# Predictions of a model fitted to DFT for materials that may not exist (not first-principles results)

Formula & Symmetry & Theory & Remark & Result \\
\hline
Ta6MnIn & Pm-3, no. 200 & ML-DFT-r2SCAN & - & bulk modulus 182 GPa \\
ScAl3N4 (010) [wurtzite (11-20)]/CuGaS2 (110) heterointerface & - & ML-r2SCAN+rVV10 with HSE06 band edges & - & hole barrier from ScAl3N4 into CuGaS2 -1.4 eV \\
Y4NpAs3P2 & Cmmm, no. 65 & ML-DFT-r2SCAN & - & shear modulus 58 GPa \\
Pd6PtAg & P21212 & ML-DFT-HSE06 & - & predicted band gap 0.0 eV \\
a-ZrO2 covered by W3Cr & - & ML-DFT-r2SCAN & a learned potential made the glass & unrelaxed work of adhesion 3.2 J/m² \\
Ni (001) bonded to MoC (10−10) (tungsten carbide type) & - & ML-r2SCAN+rVV10 & this method failed a lab check & ideal work of separation (W_sep) 5.2 J/m² \\
FeGe/6H-SiC (000-1) interface & - & ML-r2SCAN with HSE06 band edges & this method failed a lab check & Φ_Bn 1.2 eV \\
interface of In0.5Ga0.5As0.875Sb0.125 with SiSn (Sn fraction 0.53125) (substrate: GaSb(001)) & - & ML-HSE06 with spin–orbit coupling & this method failed a lab check & hole barrier from In0.5Ga0.5As0.875Sb0.125 into Si0.46875Sn0.53125 -0.1 eV \\
Co (0001) bonded to B-terminated MgB2 (0001) (aluminium diboride type) & - & ML-r2SCAN+rVV10 & this method failed a lab check & ideal work of separation (W_sep) 5.2 J/m² \\
Na2PuO3 & C2/m, no. 12 & ML-DFT-r2SCAN & - & effective mass of a hole (m*_h) 11 m_e \\
Ba4CaMn2O9 & P321, no. 150 & ML-r2SCAN+U & - & predicted band gap 3.0 eV \\
a-Al2O3 covered by Ta3Zr, with 7 interfacial O atoms per nm² & - & ML-DFT-r2SCAN & a learned potential made the glass & unrelaxed work of adhesion 2.2 J/m² \\